Crystal & Space group & Functional & Bulk modulus K [GPa] \\
\hline
Pu$_7$Ta$_{16}$Ru$_{21}$Rh$_3$W & Cmmm & ML-DFT (r2SCAN) & 217 \\
BiNiSn & Pnma & ML-DFT (r2SCAN) & 79 \\
LuZnSn & P63/mmc & ML-DFT (r2SCAN) & 75 \\
Zr$_3$Zn$_2$CuPt$_6$ & Pmma & ML-DFT (r2SCAN) & 193 \\
SrCuGa$_6$ & P4/mmm & ML-DFT (r2SCAN) & 69 \\
La$_3$YSn$_{12}$ & P4/mmm & ML-DFT (r2SCAN) & 59 \\
YAu$_3$ & Cmcm & ML-DFT (r2SCAN) & 113 \\
spinel ZnCo$_2$O$_4$ & - & ML-DFT (r2SCAN) & 233 \\
HfTaCRh & P-3m1 & ML-DFT (r2SCAN) & 220 \\
Mg$_7$HgZn$_4$O$_{12}$ & P3m1 & ML-r²SCAN+rVV10 & 161 \\
HfCe$_3$O$_8$ & Cm & ML-r²SCAN+rVV10 & 186 \\
PtLa$_2$Se$_4$ & I-42d & ML-r²SCAN+rVV10 & 74 \\